Machine-learning estimates, not calculations

Compound, Space group, Case, Theory, Remark, Result
diamond cubic Si, "Fd-3m, #227", substitutional Ga complexed with interstitial vanadium, surrogate DFT-HSE06, -, binding energy (positive if they attract) (between neutral defects) 1.64 eV
cubic C, Fd-3m, nitrogen in an interstitial position paired with a substitutional vanadium impurity, surrogate HSE06, -, binding energy (positive if they attract) (Fermi level at the valence band's top) 0.74 eV
α-quartz SiO2, -, Sr_Si-Fe_i pair, ML-estimated HSE06, -, neutral binding energy 4.99 eV
BAs, -, "Lu_i in the +1 charge state, zinc-blende", ML-estimated HSE06, -, migration barrier 2.21 eV
monoclinic HfO2, -, N at an interstitial site with La on the Hf sublattice as its nearest neighbour, ML-HSE06, shallow levels aren't counted, location of ε(0/-1) above the valence band edge 2.84 eV
bixbyite In2O3, Ia-3, O vacancy directly beside Li substituting for In, estimated HSE06, -, equilibrium binding energy at mid-gap 2.26 eV
"In0.5Ga0.5As, with In and Ga in alternate (001) planes (the real alloy is mostly random)", -, Sc on the In sublattice directly beside an extra H atom between lattice sites, ML-HSE06, -, binding energy (positive if they attract) (Sc_In(0) + H_i(+1) → Sc_In–H_i(+1)) 0.15 eV
cubic AlAs, -, Cl atom occupying an As site beside Ba at an Al site, ML-estimated HSE06, -, binding energy of the pair in charge state -1 1.07 eV
4H-SiC, -, Pd at a C site paired with an O atom at an interstitial site, surrogate HSE06, -, binding energy at E_F = the conduction band's bottom -0.09 eV
MgO, Fm-3m, P occupying one O site and Li occupying one Mg site on neighbouring sites, ML-estimated HSE06, -, binding energy evaluated at the valence band's top 3.36 eV
α-Al2O3, -, N_O-Te_O complex, surrogate HSE06, shallow levels aren't counted, transition level above valence band (+5/+4) 0.27 eV
wurtzite ZnO, -, substitutional In on the Zn sublattice paired with Ta in place of one Zn atom, ML-HSE06, shallow levels aren't counted, transition level above valence band (+3/+2) 1.72 eV
wurtzite AlN, -, As-on-N substitution directly beside one Ga atom in place of a host Al atom, ML-predicted HSE06, shallow levels aren't counted, energy of the +1/0 transition above the valence band top 1.3 eV
Ge-I, -, Si on Ge's site next to interstitial Fe, surrogate HSE06, shallow levels aren't counted, E(+1/0) − E_VBM 0.46 eV
β-Ga2O3, C2/m, P on Ga's site next to a vacancy of O, estimated HSE06, -, binding energy for all-neutral constituents 0.43 eV
wurtzite GaN, -, tellurium on the nitrogen site paired with a sodium interstitial, ML-HSE06, -, binding energy with pair and constituents neutral -0.2 eV
fluorite CaF2, -, nearest-neighbour pair of an interstitial Ca atom and the Cd_Ca substitutional defect, ML-estimated HSE06, shallow levels aren't counted, ε(+2/0) − E_V 7.07 eV
monoclinic ZrO2, -, F_i interstitial beside interstitial Cl, ML-HSE06, shallow levels aren't counted, depth of the 0/-1 level below the CBM 2.43 eV
wurtzite BeO, -, Ga on Be's site next to Ge on Be's site, ML-HSE06, shallow levels aren't counted, location of ε(+1/-1) above the valence band edge 6.91 eV
zircon-type HfSiO4, -, substitutional Ga on the Si site adjacent to substitutional B on the Si site, ML-HSE06, -, reaction energy gain for B_Si(-1) + Ga_Si(-1) → B_Si–Ga_Si(-2) -0.22 eV
rutile TiO2, -, substitutional Re on the Ti site directly beside one Si atom in place of a host Ti atom, ML-predicted HSE06, shallow levels aren't counted, transition level above valence band (0/-1) 3.3 eV
zinc-blende InP, -, Fe_In-H_i pair, estimated HSE06, shallow levels aren't counted, thermodynamic charge transition level (+1/0) from the valence band 0.08 eV
TaC, -, "Mg on Ta moving with a neighbouring V_Ta, rock-salt", ML-estimated r2SCAN, -, migration barrier 4.59 eV
HfZrO4, Pc, "substitutional Sc on the Hf sublattice paired with substitutional Sc on the Zr sublattice, an ordered alloy", estimated HSE06, shallow levels aren't counted, 0/-2 ionization level above the VBM 1.21 eV